Estimated by a model fitted to DFT

ML-predicted r2SCAN+rVV10 gives R-3 MgTiO3 (0001) on a C2/c CaGa4O7 (20-1) substrate a work of separation of 2.3 J/m².
ML-predicted r2SCAN+rVV10 gives Pm-3m HoMg (100) on a Pnma TiSi (001) substrate a work of separation of 2.7 J/m².
ML-predicted r2SCAN+rVV10 predicts that I4/mcm Mo5Si3 (110) on a R-3m PdCoO2 (0001) substrate has a work of separation of 5.4 J/m².
ML-predicted r2SCAN+rVV10 predicts that a film of Mo (110) on BaF2 (110) (remark: this method failed a lab check: a work of adhesion's change between two substrates) has a work of separation of 0.5 J/m².
ML-predicted r2SCAN+rVV10 gives Fd-3m Ge (111) on a P63/mmc WSe2 (0001) substrate a work of separation of 0.4 J/m².
ML-predicted r2SCAN+rVV10 gives Fm-3m Pb(100) on Fd-3m Ge(111) (remark: this method failed a lab check: work of separation) a work of separation of 1.3 J/m².
ML-predicted r2SCAN+rVV10 predicts that P42/mnm CrO2(110) on P4/nmm CaHBr(001) (remark: this method failed a lab check: work of separation) has a work of separation of 0.4 J/m².
ML-predicted r2SCAN+rVV10 gives Pm-3n Mo3Ge (100) on a Pm-3m YbIn (100) substrate a work of separation of 2.9 J/m².
ML-predicted r2SCAN+rVV10 gives P63/mmc InSe(0001) on Fm-3m NiO(100) a work of separation of 0.6 J/m².
ML-predicted r2SCAN+rVV10 predicts that Pm-3m Ca3PN (100) on a P4/nmm BaHCl (001) substrate has a work of separation of 0.5 J/m².
ML-predicted r2SCAN+rVV10 predicts that Fm-3m LaBi (100) on a Fd-3m Ge (110) substrate (remark: this method failed a lab check: work of separation) has a work of separation of 1.2 J/m².
ML-predicted r2SCAN+rVV10 gives Pm-3m TbHg (110) on a Pm-3m Cu3Au (111) substrate a work of separation of 2.5 J/m².
ML-predicted r2SCAN+rVV10 gives Fm-3m Al (110) on a R-3c LaCuO3 (11-20) substrate a work of separation of 4.5 J/m².
ML-predicted r2SCAN+rVV10 predicts that Pm-3m NiAl (110) on a Pm-3m TmMg (100) substrate has a work of separation of 2.8 J/m².
ML-predicted r2SCAN+rVV10 predicts that Pm-3m ErMg(111) on P63/mmc BN(0001) (remark: this method failed a lab check: work of separation) has a work of separation of 0.7 J/m².
ML-predicted r2SCAN+rVV10 predicts that Be(0001) on Y2SiO5(−111) (X2 oxyorthosilicate structure) (remark: this method failed a lab check: a work of adhesion's change between two substrates) has a work of separation of 1.3 J/m².
ML-predicted r2SCAN+rVV10 gives P6/mmm LaCu2 (0001) on a P3121 GeO2 (10-10) substrate (remark: this method failed a lab check: work of separation) a work of separation of 3.8 J/m².
ML-predicted r2SCAN+rVV10 predicts that I41md TaP(101) on I-42d MgGeP2(001) (remark: this method failed a lab check: work of separation) has a work of separation of 2.7 J/m².
ML-predicted r2SCAN+rVV10 predicts that R-3 Mo3Te4 (01-12) on a Fm-3m Rb2PbCl6 (110) substrate (remark: this method failed a lab check: work of separation) has a work of separation of 0.7 J/m².
ML-predicted r2SCAN+rVV10 gives I4/mcm Zr2Ni (101) on a Pna21 CdP2 (100) substrate (remark: this method failed a lab check: work of separation) a work of separation of 2.8 J/m².
ML-predicted r2SCAN+rVV10 gives Pm-3m ZrRh3 (110) on a R-3m Ba3As2O8 (01-12) substrate (remark: this method failed a lab check: work of separation) a work of separation of 1.6 J/m².
ML-predicted r2SCAN+rVV10 gives Pm-3m TlBr (110) on a P21/m ZrSe3 (001) substrate a work of separation of 0.3 J/m².
ML-predicted r2SCAN+rVV10 gives R-3c Cr2O3 (01-12) on a P63mc AlN (10-10) substrate a work of separation of 3 J/m².
ML-predicted r2SCAN+rVV10 predicts that Fm-3m Rh2P (110) on a P-6m2 ZrTe (11-20) substrate has a work of separation of 2.3 J/m².
ML-predicted r2SCAN+rVV10 predicts that I-42d CuInTe2 (001) on a Pa-3 PtAs2 (110) substrate has a work of separation of 1.3 J/m².
ML-predicted r2SCAN+rVV10 gives P63mc InN (0001)A on a P21/c Bi2O3 (010) substrate a work of separation of 0.8 J/m².
ML-predicted r2SCAN+rVV10 predicts that Fm-3m Pd (100) on an I41/amd TiO2 (112) substrate (remark: this method failed a lab check: work of separation) has a work of separation of 1 J/m².
ML-predicted r2SCAN+rVV10 gives P-3m1 Sc2C (0001) on a P6/mmm AlB2 (0001) substrate a work of separation of 4.2 J/m².
ML-predicted r2SCAN+rVV10 gives Fd-3m LaRu2(100) on Fd-3m SrPd2(110) a work of separation of 2.7 J/m².
ML-predicted r2SCAN+rVV10 predicts that C2/c LuNbO4 (010) on a P4/mbm RbAlF4 (001) substrate has a work of separation of 0.2 J/m².
ML-predicted r2SCAN+rVV10 predicts that a film of Rh (111) on LaB6 (111) (remark: this method has passed no lab check, and failed one on pairs that react) has a work of separation of 3.4 J/m².
ML-predicted r2SCAN+rVV10 predicts that Fm-3m InTe(111) on Pm-3m ScPt3(110) has a work of separation of 2.7 J/m².